Approximate values from a learned model (not simulated directly):

[ML-DFT-r2SCAN] largely disordered Lu3W on amorphous ZrO2 with 2 O/nm² between them (remark: a learned potential made the glass; this method failed a lab check): metal gate effective work function = 3.47 eV
[ML-DFT-r2SCAN] Sc on top of a-Al₂O₃, with 2 O/nm² at the interface (remark: a learned potential made the glass; this method failed a lab check): metal gate effective work function = 3.39 eV
[ML-DFT-r2SCAN] Zr on top of a-HfSiO₄ (remark: a learned potential made the glass; this method failed a lab check): metal gate effective work function = 3.91 eV
[ML-DFT-r2SCAN] largely disordered Tl3Zr on amorphous Al2O3 with 2 O/nm² between them (remark: a learned potential made the glass; this method failed a lab check): metal gate effective work function = 3.97 eV
[ML-DFT-r2SCAN] crystalline MoHfN₂ on top of a-Al₂O₃, with 4.5 O/nm² at the interface (remark: a learned potential made the glass; this method failed a lab check): metal gate effective work function = 4.99 eV
[ML-DFT-r2SCAN] Y₃Zr on top of a-HfO₂ (remark: a learned potential made the glass; this method failed a lab check): metal gate effective work function = 3.31 eV
[ML-DFT-r2SCAN] Al on top of a-ZrO₂, with 4.5 O/nm² at the interface (remark: a learned potential made the glass; this method failed a lab check): metal gate effective work function = 3.56 eV
[ML-DFT-r2SCAN] crystalline TaZrC2 on amorphous HfSiO4 with 4.5 O/nm² between them (remark: a learned potential made the glass; this method failed a lab check): metal gate effective work function = 3.93 eV
[ML-DFT-r2SCAN] ZrW on top of a-ZrO₂ (remark: a learned potential made the glass; this method failed a lab check): metal gate effective work function = 3.72 eV
[ML-DFT-r2SCAN] Os₃Lu on top of a-HfSiO₄ (remark: a learned potential made the glass; this method failed a lab check): metal gate effective work function = 3.97 eV
[ML-DFT-r2SCAN] CdTi on top of a-HfO₂ (remark: a learned potential made the glass; this method failed a lab check): metal gate effective work function = 3.56 eV
[ML-DFT-r2SCAN] Ti3Mo on amorphous HfO2 (remark: a learned potential made the glass; this method failed a lab check): metal gate effective work function = 3.59 eV
[ML-DFT-r2SCAN] Mo₃Pd on top of a-HfSiO₄ (remark: a learned potential made the glass; this method failed a lab check): metal gate effective work function = 4.32 eV
[ML-DFT-r2SCAN] crystalline Ir₃Hf on top of a-HfO₂ (remark: a learned potential made the glass; this method failed a lab check): metal gate effective work function = 4.42 eV
[ML-DFT-r2SCAN] ScTl on top of a-Al₂O₃, with 7 O/nm² at the interface (remark: a learned potential made the glass; this method failed a lab check): metal gate effective work function = 3.92 eV
[ML-DFT-r2SCAN] Sn₃Zr on top of a-ZrO₂, with 7 O/nm² at the interface (remark: a learned potential made the glass; this method failed a lab check): metal gate effective work function = 4.25 eV
[ML-DFT-r2SCAN] Tl on top of a-HfSiO₄ (remark: a learned potential made the glass; this method failed a lab check): metal gate effective work function = 3.98 eV
[ML-DFT-r2SCAN] ZrNb on top of a-Al₂O₃ (remark: a learned potential made the glass; this method failed a lab check): metal gate effective work function = 3.72 eV
[ML-DFT-r2SCAN] NbSn on top of a-HfO₂ (remark: a learned potential made the glass; this method failed a lab check): metal gate effective work function = 4.32 eV
[ML-DFT-r2SCAN] crystalline IrZr on amorphous Al2O3 with 4.5 O/nm² between them (remark: a learned potential made the glass; this method failed a lab check): metal gate effective work function = 4.02 eV
[ML-DFT-r2SCAN] Ba₃Al on top of a-HfSiO₄ (remark: a learned potential made the glass; this method failed a lab check): metal gate effective work function = 3.60 eV
[ML-DFT-r2SCAN] NiSi₃ on top of a-HfSiO₄ (remark: a learned potential made the glass; this method failed a lab check): metal gate effective work function = 4.29 eV
[ML-DFT-r2SCAN] crystalline MoC on top of a-Al₂O₃, with 4.5 O/nm² at the interface (remark: a learned potential made the glass; this method failed a lab check): metal gate effective work function = 4.53 eV
[ML-DFT-r2SCAN] crystalline ReTi on amorphous ZrO2 with 7 O/nm² between them (remark: a learned potential made the glass; this method failed a lab check): metal gate effective work function = 3.95 eV